Estimates for ideal, clean interfaces

compound & functional & remark & work of separation [J/m²] \\
\hline
orthorhombic TiGe$_2$(001)/GaSe(0001) [P$\bar{6}$m2] junction & ML-estimated r2SCAN+rVV10 & this method failed a lab check: work of separation & 0.42 \\
orthorhombic Nb$_2$B$_3$(010)/cubic LiCl(100) junction & ML-estimated r2SCAN+rVV10 & this method failed a lab check: work of separation & 0.46 \\
orthorhombic V$_3$B$_4$(001)/cubic Mo$_3$Al$_2$C(100) junction & ML-estimated r2SCAN+rVV10 & - & 5.6 \\
tetragonal MnPt(110)/hexagonal MoSe$_2$(0001) junction & ML-estimated r2SCAN+rVV10 & this method failed a lab check: work of separation & 0.97 \\